Estimates for ideal, clean interfaces

Formula & Functional & Remark & Work of separation [J/m²] \\
\hline
tetragonal Cr5B3(101)/cubic ScSe(100) & surrogate r2SCAN+rVV10 & - & 2.53 \\
AuCu3-type TmIn3(100)/tetragonal Nb5Se4(100) & surrogate r2SCAN+rVV10 & - & 0.93 \\
tetragonal Pd4Se(110)/tetragonal Sn(100) & surrogate r2SCAN+rVV10 & - & 3.01 \\
monoclinic Nb2Se(001)/trigonal CaMg2As2(10-11) & surrogate r2SCAN+rVV10 & this method failed a lab check: work of separation & 0.77 \\
Pm-3m Ni3Si(100) on P21/c LaVO4(001) & surrogate r2SCAN+rVV10 & this method failed a lab check: work of separation & 1.48 \\
rhombohedral AlF3(01-12)/α-GaGeTe(0001) & surrogate r2SCAN+rVV10 & - & 0.21 \\
CrB-type TaB(111)/hexagonal TaS2(0001) & surrogate r2SCAN+rVV10 & - & 1.85 \\
monoclinic LaTaO4(100)/perovskite CaSnO3(010) & surrogate r2SCAN+rVV10 & - & 1.36 \\
tetragonal Mo5Si3(110)/α-AlAsO4(01-12) & surrogate r2SCAN+rVV10 & this method failed a lab check: work of separation & 2.3 \\
Cu(111) coating on Sc2Si2O7(110) & surrogate r2SCAN+rVV10 & this method failed a lab check: a work of adhesion's change between two substrates & 0.75 \\
CaCu5-type ThIr5(10-10)/orthorhombic LaAsTe(001) & surrogate r2SCAN+rVV10 & this method failed a lab check: work of separation & 2 \\
cubic ZrN(100)/tetragonal Ta4N5(001) & surrogate r2SCAN+rVV10 & - & 2.55 \\
orthorhombic Pd7Se4(010)/cubic ZnS(100) & surrogate r2SCAN+rVV10 & this method failed a lab check: work of separation & 1.18 \\
tetragonal CoSn2(110)/cubic TaN(100) & surrogate r2SCAN+rVV10 & - & 1.36 \\
tetragonal NbTe4(111)/L10 NbIr(100) & surrogate r2SCAN+rVV10 & - & 2.66 \\
orthorhombic BaPd(010)/marcasite-type NiSb2(010) & surrogate r2SCAN+rVV10 & - & 1.43 \\
hexagonal PrBr3(10-10)/hexagonal PbI2(0001) & surrogate r2SCAN+rVV10 & - & 0.2 \\
Rh(111) coating on GaPO4(01−12) & surrogate r2SCAN+rVV10 & this method failed a lab check: a work of adhesion's change between two substrates & 1.18 \\
Pm-3n Mo3Ge(100) on Fm-3m NdTe(100) & surrogate r2SCAN+rVV10 & - & 2.1 \\
P6/mmm TaB2(10-11) on Im-3m V(100) & surrogate r2SCAN+rVV10 & - & 4.48 \\
hexagonal AuSn(10-10)/zinc-blende BeTe(100) & surrogate r2SCAN+rVV10 & this method failed a lab check: work of separation & 0.89 \\
monoclinic Cu2GeS3(010)/trigonal Mg3Nb6O11(11-20) & surrogate r2SCAN+rVV10 & - & 1.51 \\
Fm-3m NdSb(100) on C2/m CuNbO3(110) & surrogate r2SCAN+rVV10 & this method failed a lab check: work of separation & 1.46 \\
AgMg(110) coating on ε-TaN-type TaN(11−20) & surrogate r2SCAN+rVV10 & this method has passed no lab check, and failed one on pairs that react & 1.65 \\
Ir(001) on MgO(110) (rock salt structure) & surrogate r2SCAN+rVV10 & this method failed a lab check: a work of adhesion's change between two substrates & 2.12 \\
tetragonal LaOBr(001)/rhombohedral RbPrSe2(10-11) & surrogate r2SCAN+rVV10 & - & 0.2 \\
chalcopyrite CuAlTe2(001)/tetragonal TmOI(001) & surrogate r2SCAN+rVV10 & - & 0.14 \\
I4/mmm NbGa3(001) on Fm-3m PbS(100) & surrogate r2SCAN+rVV10 & this method failed a lab check: work of separation & 1.17 \\
scheelite-type SrZnF4(101)/zircon-type TaBO4(100) & surrogate r2SCAN+rVV10 & - & 1.48 \\
cubic LaH2(111)/hexagonal Ru(0001) & surrogate r2SCAN+rVV10 & - & 2.97 \\
orthorhombic V2MoO8(010)/tetragonal Th2N2Te(103) & surrogate r2SCAN+rVV10 & - & 1.73 \\
tetragonal LaOF(101)/orthorhombic AgCuS(001) & surrogate r2SCAN+rVV10 & - & 0.68 \\